1. 1L MoS2/Sb(01-12) interface: ML-r²SCAN+rVV10 unrelaxed work of separation 0.4 J/m²
2. triclinic Lu4Tm2Te3O6 (P1): ML-r²SCAN+U shear modulus 41 GPa
3. tetragonal AlCuGeSe4 (I-4): ML-r2SCAN meta-GGA (remark: without LO-TO splitting) top optical phonon 355 cm-1
4. Si0.7Al0.3O1.59N0.18/Si interface: ML-r²SCAN with hybrid band edges (remark: a learned potential made the glass; this method failed a lab check) electron barrier 2.4 eV
5. amorphous Ti61Al29Nb10 oxide: ML-r²SCAN with HSE06's shift (remark: a learned potential made the glass; this method failed a lab check) estimated Tauc gap 4.1 eV
6. trigonal HgSe (P3_221): ML-r²SCAN+rVV10 mean linear thermal expansion at 300 K 19 ppm/K
7. monoclinic BiSn2Ba (Cm): ML-r2SCAN meta-GGA phonon-limited resistivity at 300 K 98 μΩ cm
8. barium-indium-selenium glass (34 at.% Ba, 10 at.% In and 56 at.% Se): ML-r²SCAN+rVV10 (remark: a learned potential made the glass) density 5.2 g/cm³
9. monoclinic Pb2BaO5 (P2_1/c): ML-r²SCANh electronic permittivity 4.9
10. triclinic SnAu2K2S4 (P-1), Fe_Sn defect: ML-r²SCAN+rVV10 with HSE06 band edges (remark: further charges may be stable) transition level above valence band (0/-1) 1.0 eV
11. K8Hf3Mg2H24 (P63mc): ML-r2SCAN meta-GGA hole mass 5 m_e
12. cubic CdSe (F-43m), F_Se defect: ML-HSE06 hybrid DFT (remark: further charges may be stable) transition level above valence band (0/-1) 1.6 eV
13. amorphous Se74La19Al7 oxide: ML-r2SCAN meta-GGA (remark: a learned potential made the glass) estimated gap with tail states 3.3 eV
14. monolayer h-BN on RuAl(110): ML-r²SCAN+rVV10 with HSE06 band edges (remark: this method failed a lab check) electron barrier 3.0 eV
15. tungsten-boron glass (52 at.% W and 48 at.% B): ML-r2SCAN meta-GGA (remark: a learned potential made the glass; the modulus is about 15% above a fully relaxed glass's) Young's modulus 308 GPa
16. hexagonal Ca4OF6 (P6_3mc), calcium diffusing interstitially, ion charge: 2, path: the easiest: ML-r²SCAN+rVV10 on a learned potential's paths migration barrier 1.4 eV